These calculated values have been blurred a little, so none is exact.

For a system consisting of SbI3 on ZrS2, the approximate r2SCAN+rVV10 with HSE06 band edges conduction band lineup (SbI3 measured from ZrS2) is 1.2 eV.
Approximate DFT-HSE06 | V(Ge)-V(Ge) in Ge | metastable double acceptor level (−2/−1) above E_v | about 0.26 eV
The ΔE_seg (deepest site) obtained with approximate DFT-r2SCAN for the Au host with S solute at T = 600 K is about -0.80 eV.
The approximate r2SCAN (Ansatz, relaxing) number for the GB segregation energy E_seg per defect of a Σ5(310) grain boundary in W with B in hole 1 is -4.39 eV.
For Ar hopping between interstitial positions in α-quartz GeO2 (q=0), approximate DFT-r2SCAN gives the [0 0 1] migration barrier as about 0.07 eV.
What does approximate DFT-r2SCAN give for the 3D migration energy E_m (upper bound) of Pd hopping between interstitial positions in rhombohedral YOF (q=+2) (remark: In r2SCAN the search met a form with two or more host atoms on other elements' sites, 2.6 eV under the path's top; The r2SCAN search in 96 sites also met a path whose top is at only about 2.2 eV)? about 3.93 eV.
Next is a vacancy of O next to a vacancy of O in HfZrO4 (Pc, an ordered alloy), where approximate DFT-HSE06 puts the transition level (+2/+4) above E_v at about 3.8 eV.
The approximate PBE0 result for the transition level (−1/+3) above E_v of Ga on Ge's site next to N on O's site in rutile GeO2 (P42/mnm) (remark: Ga_Ge–N_O(+3) has rearranged away from the named sites) is about 1.58 eV.
With exchange and correlation described by approximate DFT-r2SCAN, the relative energy of the most stable configuration found at 3.85 Å separation (q = -1, closest pair set to zero) for Pt(Si)-N(Si) in Si (remark: N_Si–Pt_Si(-1) has rearranged away from the named sites) is 1.1 eV.
Going by approximate DFT-r2SCAN, the 3D migration energy E_m (upper bound) for vanadium hopping between interstitial positions in monoclinic ZrO2 (q=+2, unpaired electrons: 3) should be 2.60 eV.
In the case of Hf(Al)-F(O) in α-Al2O3, the association energy for E_F = E_v + E_g/2 (positive if bound) from approximate DFT-HSE06 is about -0.56 eV.
Turning to In hopping between interstitial positions in rutile GeO2 (q=+3) (remark: In r2SCAN a form with the displaced host atom further from the guest, or the host further rearranged, lies up to 0.5 eV below the lowest compact form), the approximate DFT-r2SCAN 3D migration energy E_m (upper bound) amounts to 1.3 eV.
Next is a Mg(Hf) center in polar orthorhombic HfO2 (#29) (remark: the host may rearrange around Mg_Hf(+1); the host may rearrange around Mg_Hf(0)), where approximate DFT-HSE06 puts the donor ionization energy (0/+1) at 5.3 eV.
